{"formula": "SnAg2BaTe4", "sg": "Ama2, orthorhombic", "xc": "ML-r2SCAN+rVV10", "bulk modulus [GPa]": 30.5}